Approximate values from a learned model for known or invented materials (not first-principles results).

ML-r2SCAN run on Au₄Sr₃ [Immm, no. 71] finished: electronic DOS at the Fermi energy = 0.45 per eV per atom
ML-r2SCAN with HSE06 band edges run on CuCaSF [P4/nmm, no. 129], O_F defect, under the most favorable growth conditions for the defect (remark: further charges may be stable) finished: formation energy in the -1 charge state with the Fermi level at the valence band maximum = 1.2 eV
ML-r2SCAN run on Mg₂YCe₄ [I4/mmm, no. 139] finished: hyperbolic bandwidth = 0.00 eV
ML-r2SCAN run on Pt7Ga3 [C2/m] finished: real part of the dielectric constant at a wavelength of 633 nm = 3
ML-r2SCAN run on PbAlY [I4/mmm, no. 139] finished: lowest plasmon excitation energy = 14 eV
ML-r2SCAN+U run on Cs2RbCrF6 [Fm-3m] finished: lattice vibrational free energy at 50 K = 38 meV per atom
ML-r2SCAN run on BiCu3Al4 [I-42m] finished: zero-point vibrational energy = 35 meV per atom
ML-r2SCAN + SOC run on Ge₂SiS₄ [P2₁/c, no. 14] finished: valence-band spin-splitting coefficient α = 0.000 eV Å
ML-r2SCAN run on RhPd₁₅C₈ [P3m1, no. 156] finished: cohesive energy = 5.2 eV atom⁻¹
ML-r2SCAN run on MnMgF₄ [I4̄2d, no. 122], temp. 300 K finished: ω at 50% κph accumulation = 74 1/cm
ML-r2SCAN run on Ga₂PtIrCo₂Mn₂ [P4̄m2, no. 115] finished: atomic volume = 13 Å³/atom
ML-r2SCAN run on GaPd₃Sr₂Ge₄ [P4̄m2, no. 115] finished: shear wave velocity = 2.0 km/s